About these data: all values are estimated by a machine-learned model of the named method and are neither calculated nor measured. Some random noise has been added.

With the ML-r2SCAN functional, the relaxed interfacial work of separation for CuZn(110)/Fe2P-type Pd2Si(10-11) with a sheet density of 1.2e15 Cl atoms per cm² between film and substrate (remark: not checked against measurements) works out to 0.33 J/m².
The ML-r2SCAN+rVV10 value of the impurity-modified work of separation for an overlayer of Cu(111) on YB6(111) (calcium hexaboride structure) with N at a dose of 8.1e14 cm^-2 at the buried interface (remark: this method has passed no lab check, and failed one on pairs that react) is 1.6 J/m2.
For Bi(0001) in contact with CoSi2(110) (fluorite structure) across an interface containing H impurities at 1.2e15 cm⁻² (remark: this method has passed no lab check, and failed one on pairs that react), ML-r2SCAN+rVV10 gives the relaxed film-substrate work of separation as 0.4 J/m2.
Estimated relaxed separation work for Cu(111) deposited over F at a coverage of 0.55 ML on ZrO2-ended BaZrO3(001) (cubic perovskite structure) (remark: this method failed a lab check: a work of adhesion's change between two substrates) (ML-r2SCAN+rVV10): 1.2 J/m2.
If you need the relaxed interfacial work of separation for Au(111)/Sc2O3(110) (bixbyite structure) with 2.9 atoms of H per square nanometre between film and substrate (remark: not checked against measurements), ML-r2SCAN gives 0.6 J/m².
If you need the film-substrate work of separation (including relaxation, with the impurity remaining on the surface where it is more stable) for the Au(111)-on-Pd-ended PdCoO2(0001) (delafossite structure) interface carrying an amount of H equivalent to 0.86 ML (remark: not checked against measurements), ML-r2SCAN gives about 1.5 J/m2.
As for Ni(001) on TiO2(110) (rutile structure) with Cl at an areal density of 6.5 nm^-2 between them (remark: this method failed a lab check: a work of adhesion's change between two substrates), the relaxed work of separation (cost per unit area of detaching the film, with the impurity on the more favourable face) with ML-r2SCAN+rVV10 comes out at 0.5 J/m2.
Question: For Ir(001)/Li2CO3(001) (zabuyelite structure) with 2.9e14 Mn atoms per square centimetre between film and substrate (remark: not checked against measurements), what is the separation energy per unit area (after relaxation, impurity kept on the side that minimizes the energy) in ML-r2SCAN? Answer: 0.72 J/m2.
This section concerns the Mo(110)/Y2O3(110) (bixbyite structure) boundary decorated with a sheet density of 6.3e14 Mn atoms per cm² (remark: this method failed a lab check: a work of adhesion's change between two substrates), whose relaxed separation work (lower of the values for leaving the impurity on the film or on the substrate) in ML-r2SCAN+rVV10 is about 2.5 J/m².
Q: What is the ML-r2SCAN relaxed separation work for the Sr(111)/Ta2C(01-11) (anti-CdI2 structure) boundary decorated with 9.3e14 atoms/cm² of P (remark: not checked against measurements)? A: 2.0 J/m2.
Based on ML-r2SCAN+rVV10, the work of adhesion (energy per area to part the interface into relaxed surfaces, leaving the impurity where the energy is lower) for the Au(001)-on-FeSi-type CoSi(110) interface carrying a sheet density of 1.2e15 O atoms per cm² (remark: this method has passed no lab check, and failed one on pairs that react) is estimated at 1.1 J/m².
Q: What is the ML-r2SCAN+rVV10 relaxed adhesion energy (work per area to split the interface, minimized over which surface keeps the impurity) for an overlayer of Ba(110) on Ta2Si(112) (CuAl2 structure) with 5.0e14 P atoms per square centimetre at the buried interface (remark: this method has passed no lab check, and failed one on pairs that react)? A: 1.8 J/m².
Note on the La(111)-on-Hf-ended aluminium diboride-type HfB2(0001) interface carrying 5.2 Cr atoms per square nanometre (remark: not checked against measurements): work of adhesion (energy per area to part the interface into relaxed surfaces, leaving the impurity where the energy is lower) with ML-r2SCAN is about 2.7 J/m².
The work of separation (relaxed separated slabs minus the joined interface, per unit area, with the impurity on its preferred side) obtained with ML-r2SCAN+rVV10 for the Ag(001)/scheelite-type HfGeO4(001) boundary decorated with 13.6 atoms of Cl per square nanometre (remark: this method failed a lab check: a work of adhesion's change between two substrates) is 0.39 J/m2.
The short answer is that the ML-r2SCAN+rVV10 work of separation (relaxed separated slabs minus the joined interface, per unit area, with the impurity on its preferred side) for an interface holding B at an areal density of 11.4 nm^-2 between Au(001) and scheelite-type LiYF4(112) (remark: this method failed a lab check: a work of adhesion's change between two substrates) is 0.3 J/m2.
For the work of separation after relaxation of the interface between TiN(001) and HfO2(100) (polar orthorhombic hafnia structure) containing F at 7.1 atoms per nm² (remark: this method failed a lab check: a work of adhesion's change between two substrates), ML-r2SCAN+rVV10 yields 1.39 J/m2.
